Surrogate-model predictions

zinc-blende GaP (F-43m), complex of substitutional I on the P site and O occupying one P site at nearest-neighbour separation by surrogate HSE06 => binding energy (positive if they attract) (between neutral defects) 1.47 eV
BN, Co interstitial with charge +2, hexagonal by ML-estimated r2SCAN => migration enthalpy 0.43 eV
alpha-Al2O3 (R-3c), Si at a site normally held by Al directly beside substitutional Re on the Al site by ML-estimated HSE06 (remark: shallow levels aren't counted) => ε(+2/+1) − E_V 4.23 eV
2H-AlN, In_Al-Re_Al complex by estimated HSE06 => pair binding energy for a Fermi level at mid-gap 0.05 eV
bixbyite Y2O3, Cl occupying one O site immediately neighbouring the O vacancy by ML-estimated HSE06 => energy released by the reaction Cl_O(+1) + v_O(0) → Cl_O–v_O(+1) 0.23 eV
sinoite (Si2N2O), complex of one As atom in place of a host O atom and the Cu_i defect at nearest-neighbour separation by surrogate HSE06 => neutral-state association energy 3.92 eV
romarchite (SnO), N on O's site next to Sc on Sn's site by ML-predicted HSE06 => energy released by the reaction N_O(-1) + Sc_Sn(+1) → N_O–Sc_Sn(0) 0.41 eV
bulk 2H-WS2, Na interstitial adjacent to an empty S lattice site by ML-estimated HSE06 => binding energy in the neutral charge state 1.3 eV
fluorite CaF2, Sc on Ca's site next to a vacancy of F by ML-predicted HSE06 (remark: shallow levels aren't counted) => position of the 0/-1 level above the VBM 8.86 eV
wurtzite GaN, Li_Ga-Se_N pair by surrogate HSE06 => binding energy of the neutral pair 4.04 eV
ZrSiO4 (I41/amd), substitutional O on the Zr site immediately neighbouring the Be_Zr substitutional defect by ML-predicted HSE06 => charge-neutral pair binding energy 2.1 eV
tetragonal SrTiO3 (I4/mcm), La on the Sr site beside Cu on the Ti site by ML-HSE06 (remark: shallow levels aren't counted) => thermodynamic -1/-2 level above the valence band 1.83 eV